Surrogate-model predictions

formula  functional  remark  ideal work of separation [J m-2]
film of orthorhombic Pt2Ge3 (100) on hexagonal Mo2GaC (0001)  ML-predicted r2SCAN+rVV10  -  3.78
film of cubic SrS (100) on orthorhombic In4Se3 (010)  ML-predicted r2SCAN+rVV10  -  0.28
P-31m Ta2N(0001) on Fm-3m Ac(111)  ML-predicted r2SCAN+rVV10  -  2.95
Im-3m V(110) on P4/nmm LaCuOSe(102)  ML-predicted r2SCAN+rVV10  this method failed a lab check: work of separation  2.31
film of cubic SrTl (111) on hexagonal Zr (10-11)  ML-predicted r2SCAN+rVV10  -  2.05
film of orthorhombic V6Si5 (110) on tetragonal CuAl2 (110)  ML-predicted r2SCAN+rVV10  -  2.86
film of tetragonal BaNb4O6 (100) on cubic Cu3Au (100)  ML-predicted r2SCAN+rVV10  -  2.45
P63/mcm Ti5Si3(0001) on Fm-3m CoSi2(111)  ML-predicted r2SCAN+rVV10  -  3.5
Im-3m Ta(110) on P42/mnm FeF2(110)  ML-predicted r2SCAN+rVV10  this method failed a lab check: work of separation  1.95
I-42d CuInTe2(110) on Pnma GeS(100)  ML-predicted r2SCAN+rVV10  -  0.26
I4/mcm TiSb2(112) on P63mc InN(11-20)  ML-predicted r2SCAN+rVV10  this method failed a lab check: work of separation  1.85
film of cubic Ti3AlC (100) on orthorhombic InPO4 (112)  ML-predicted r2SCAN+rVV10  this method failed a lab check: work of separation  2.28
film of cubic Cu (111) on orthorhombic CdP2 (100)  ML-predicted r2SCAN+rVV10  this method failed a lab check: work of separation  1.46
P4/nmm Ta2Se(001) on Pm-3m BaZrO3(100)  ML-predicted r2SCAN+rVV10  this method failed a lab check: work of separation  0.46
film of hexagonal LaCu2 (0001) on trigonal La2O3 (01-11)  ML-predicted r2SCAN+rVV10  this method failed a lab check: work of separation  0.98
P4/mbm KAlF4(001) on I4/mmm Na4OI2(001)  ML-predicted r2SCAN+rVV10  -  0.13
film of tetragonal K2PdCl4 (100) on cubic GaP (111)B  ML-predicted r2SCAN+rVV10  -  0.32
film of cubic LaMg2 (100) on tetragonal Cu2CdSiTe4 (001)  ML-predicted r2SCAN+rVV10  this method failed a lab check: work of separation  2.14
film of tetragonal PbTiO3 (100) on orthorhombic BaCu2S2 (100)  ML-predicted r2SCAN+rVV10  -  1.31
film of hexagonal ZrTe (11-20) on tetragonal Nb5Ge3 (110)  ML-predicted r2SCAN+rVV10  -  2.35
Pm-3m ScAl3(100) on P-4m2 InGaAs2(100) [zincblende (110)]  ML-predicted r2SCAN+rVV10  this method failed a lab check: work of separation  1.36
film of monoclinic Ni3Sn4 (001) on rhombohedral Bi2GeTe4 (0001)  ML-predicted r2SCAN+rVV10  this method failed a lab check: work of separation  0.75
Ti(0001) on Mo-ended SrMoO3(001) (cubic perovskite structure)  ML-predicted r2SCAN+rVV10  this method has passed no lab check, and failed one on pairs that react  4.1
film of cubic Al (100) on orthorhombic ZrGe (010)  ML-predicted r2SCAN+rVV10  -  2.24
film of cubic CdTe (100) on tetragonal PbClF (001)  ML-predicted r2SCAN+rVV10  -  0.2
film of tetragonal Ga2AsP (001) [zincblende (100)] on cubic LaN (100)  ML-predicted r2SCAN+rVV10  -  1.82
Pb(001) on HfO2(−111) (baddeleyite structure)  ML-predicted r2SCAN+rVV10  this method failed a lab check: a work of adhesion's change between two substrates  0.49
film of orthorhombic TiB (210) on tetragonal Cs2HgO2 (001)  ML-predicted r2SCAN+rVV10  this method failed a lab check: work of separation  1.25
film of cubic MgO (100) on cubic Ba2MgWO6 (100)  ML-predicted r2SCAN+rVV10  -  2.12
P63/mmc CrSb(0001) on P4/nmm CuMnAs(100)  ML-predicted r2SCAN+rVV10  -  2.14
film of hexagonal Mg (0001) on rhombohedral Al2O3 (0001)  ML-predicted r2SCAN+rVV10  this method failed a lab check: work of separation  1.22
film of cubic AcH2 (111) on cubic TiC (100)  ML-predicted r2SCAN+rVV10  -  1.63